- Ba3Ag4Au2 (C2/m), Ba vacancy diffusion, path: the easiest: ML-r2SCAN on a learned potential's paths migration barrier 0.92 eV
- Fe69P17Ta14 metallic glass: ML-r²SCAN (remark: a learned potential made the glass; the modulus is about 15% above a fully relaxed glass's) Young's modulus 154 GPa